Output of a DFT surrogate for materials that may not exist

compound; theory; remark; Young's modulus E [GPa]
amorphous Sn₀.₆₁Al₀.₂₆In₀.₁₃Ox; ML-r2SCAN+rVV10; a learned potential made the glass; 136
amorphous Se₀.₆₃Te₀.₁₇In₀.₁₃As₀.₀₇; ML-r2SCAN+rVV10; a learned potential made the glass; 19.8
lanthanum-carbon glass (80 at.% La and 20 at.% C, mass density 2.482 g cm⁻³); ML-r2SCAN+rVV10; a learned potential made the glass; 47.1
Fe₀.₇₄P₀.₁₄Si₀.₁₂ glass; ML-DFT (r2SCAN); "a learned potential made the glass; the modulus is about 15% above a fully relaxed glass's"; 155
amorphous Hf₀.₅Mg₀.₂₅Ta₀.₁₃W₀.₁₂Ox; ML-r2SCAN+rVV10; a learned potential made the glass; 115
amorphous Al₀.₇₂Bi₀.₁₃Li₀.₀₉Ca₀.₀₆Ox; ML-r2SCAN+rVV10; a learned potential made the glass; 114
amorphous Ge42W43Se15; ML-r2SCAN+rVV10; a learned potential made the glass; 101
amorphous Sn₀.₅Zn₀.₃₄W₀.₁₆Ox; ML-r2SCAN+rVV10; a learned potential made the glass; 101
amorphous La₀.₄₃Hf₀.₃Sr₀.₂₇Ox; ML-r2SCAN+rVV10; a learned potential made the glass; 81
amorphous Si₄N; ML-DFT (r2SCAN); "a learned potential made the glass; the modulus is about 15% above a fully relaxed glass's"; 106
amorphous Nb70Ta30 oxide; ML-r2SCAN+rVV10; a learned potential made the glass; 71
amorphous Al₀.₃₁Si₀.₂₇Ta₀.₂₄B₀.₁₈Ox; ML-r2SCAN+rVV10; a learned potential made the glass; 72